Values estimated by a neural network for materials that may not exist (not simulated directly).

ML-r2SCAN run on Ba2SrTi2N4 in P21, No. 4 finished: estimated band gap E_g = 0.0 eV
ML-r2SCAN run on La5Mn2In2 in Cmce finished: estimated band gap E_g = 0.0 eV